crystal	space group	system	method	remark	result
monoclinic Pa₂HoPN₂O₆	Pm	-	ML-DFT (r2SCAN)	4f levels left out	estimated band gap 2.00 eV
triclinic B₂CrS₄	P1̄	-	ML-r2SCAN+rVV10	without LO-TO splitting	top zone-centre optical mode 801 cm⁻¹
In₀.₁₂₅Al₀.₈₇₅As₀.₂₅Sb₀.₇₅/InAs, coherently strained to (001)-oriented InP	-	-	ML-HSE06 + spin-orbit coupling	this method failed a lab check	conduction band offset E_c(InAs) − E_c(In₀.₁₂₅Al₀.₈₇₅As₀.₂₅Sb₀.₇₅) -1.08 eV
monoclinic Pt₄SiB	C2/m	-	ML-DFT (r2SCAN)	-	unscreened plasma frequency 5.58 eV
monoclinic InLaSrO₄	P2₁/m	-	ML-r2SCAN+rVV10	-	enthalpy of formation -2.84 eV/atom
melt-quenched amorphous C-O (36 at.% O, balance C, 2.146 g/cc)	-	-	ML-r2SCAN+rVV10	a learned potential made the glass	energy of formation ΔE_f -0.45 eV/atom
monoclinic HfPdSr₂O₆	P2₁/c	vacancy-mediated Sr self-diffusion, ion charge: 2, path: the easiest	ML-HSE06 on a learned potential's paths	-	barrier height for migration 3.26 eV
triclinic Mo₇CoCu₁₆O₃₂	P1	Mo antisite on the Co site	ML-r2SCAN with HSE06 band edges	further charges may be stable	(0/−1) CTL above the VBM 1.49 eV